Surrogate-model predictions

{"formula": "θ-Al2O3", "case": "interstitial O as a nearest neighbour of interstitial Fe", "xc": "estimated HSE06", "binding energy (positive if they attract) (Fermi level at mid-gap) [eV]": 1.85}
{"formula": "In2O3", "case": "Cu_In bound to a nearest-neighbour In vacancy in charge state -5, bixbyite", "xc": "ML-predicted r2SCAN", "rate-limiting migration barrier [eV]": 1.81}
{"formula": "hafnon, HfSiO4", "case": "Al on Si's site next to interstitial Ni", "xc": "ML-estimated HSE06", "binding energy (attraction positive) for Al_Si(-1) + Ni_i(+3) → Al_Si–Ni_i(+2) [eV]": 1.88}
{"formula": "ZnTe", "case": "interstitially diffusing Ti in charge state 0, zinc-blende", "xc": "surrogate r2SCAN", "energy barrier for diffusion (excluding formation) [eV]": 1.18}